Estimates for ideal, clean interfaces

ML-predicted r2SCAN+rVV10 gives Pm-3m MgAg(111) on Fd-3m LuIr2(111) a separation work of 2.88 J m-2.
ML-predicted r2SCAN+rVV10 gives P42/mnm CrO2(100) on I41/amd ThCl4(101) (remark: this method failed a lab check: work of separation) a separation work of 0.41 J m-2.
ML-predicted r2SCAN+rVV10 predicts that a sodium (110)/MnP-type platinum silicide (210) stack (remark: this method has passed no lab check, and failed one on pairs that react) has an ideal work of separation (W_sep) of 1.66 J m-2.
ML-predicted r2SCAN+rVV10 gives the titanium diboride (10-12)/platinum (110) interface a separation work of 5.3 J m-2.